| formula | space group | case | theory | result |
|---|---|---|---|---|
| Ti3As | P42/n | (231)-oriented surface | ML-r²SCAN+rVV10 | WF 3.8 eV |
| Ta3SnN | Cmcm | (010) surface | ML-DFT (r2SCAN) | WF 4.5 eV |
| AlGaAs2(001) contacted by PdGe | - | - | ML-DFT (r2SCAN) | interfacial energy σ 0.9 J m-2 |
| La12MgRh3 | P4/mmm | - | ML-DFT (r2SCAN) | plasma frequency 2.6 eV |